## YCoSi2 in Cmcm, (310) surface
ML-DFT-r2SCAN results
work function φ: 4.07 eV

## amorphous Nb48Te52
ML-r2SCAN+rVV10 results
remark: a learned potential made the glass
Young's modulus: 45.5 GPa

## monoclinic NiPS3(001)/hexagonal MoSe2(0001) heterojunction
ML-r2SCAN+rVV10 with HSE06 band edges results
VBO (film − the substrate): -1.44 eV

## Hg0.5625Zn0.1875Cd0.25Te/Hg0.0625Cd0.4375Zn0.5Te, coherently strained to (001)-oriented Zn0.0625Mg0.9375Te
ML-HSE06 with spin–orbit coupling results
remark: this method failed a lab check
CBO (second layer − the first layer): 0.74 eV

## I4/mmm In(101) on Pnma TiSi(110)
ML-r2SCAN+rVV10 results
remark: this method failed a lab check
ideal work of separation: 1.69 J m-2

## fcc Au(111) on top of trigonal SrMg2Sb2(10-11), fit 2
ML-r2SCAN+rVV10 results
remark: this method failed a lab check
ideal work of separation: 1.19 J m-2

## MgMnNiO4 in #74
ML-r2SCAN+U results
remark: without LO-TO splitting
ω_max(Γ): 681 cm-1

## amorphous N61Si39 at 2.413 g/cm³
ML-r2SCAN+rVV10 results
remark: a learned potential made the glass
Young's modulus: 181 GPa

## Y12Fe2In3 in #139
ML-DFT-r2SCAN results
ω_p: 1.48 eV

## Re3B4 in #194, (10-11) surface plane
ML-DFT-r2SCAN results
surface formation energy: 3.62 J m-2

## BaSbO3Tc in #62
ML-DFT-r2SCAN results
high-frequency dielectric constant: 8.4

## VMnAs2 in #11, (10-1) surface plane
ML-DFT-r2SCAN results
surface formation energy: 0.98 J m-2

## amorphous Si0.81Zn0.19O1.81
ML-r2SCAN with HSE06's shift results
remark: a learned potential made the glass; this method failed a lab check
estimated E_Tauc: 5.26 eV

## monoclinic Bi2Se3O10(110) on top of hexagonal WS2(0001)
ML-r2SCAN+rVV10 results
remark: this method failed a lab check
ideal work of separation: 0.20 J m-2

## MnZrSe3 in #161
ML-r2SCAN+rVV10 results
estimated energy band gap: 0.90 eV

## BaMgB4O8 in #4
ML-r2SCAN+U results
remark: without LO-TO splitting
ω_max(Γ): 1399 cm-1

## Sr3Mn4Al12Si10 in #225
ML-DFT-r2SCAN results
heat of formation: -0.23 eV per atom

## Tl5Se2Br in #140
ML-r2SCAN+rVV10 results
hole mass: 0.293 m_e

## Ca2CrTaO6 in #14
ML-r2SCAN+U and HSE06 results
high-frequency dielectric constant: 4.37

## PtPb–Al2O3 interface
ML-DFT-r2SCAN results
remark: a learned potential made the glass
work of separation with slabs frozen at the interface geometry: 0.27 J m-2

## CrSiO3 in #62
ML-r2SCAN+U results
remark: without LO-TO splitting
ω_max(Γ): 960 cm-1

## Cs2Ga2Te5 in #15
ML-r2SCAN+rVV10 results
remark: without LO-TO splitting
ω_max(Γ): 233 cm-1

## SrPbI4 in #12
ML-r2SCAN+rVV10 results
electron effective mass m*: 0.49 m_e

## rock-salt NdSb(100) deposited on rock-salt ZnSe(100)
ML-r2SCAN+rVV10 with HSE06 band edges results
remark: this method failed a lab check; 4f levels left out
Schottky barrier Φ_n: 0.00 eV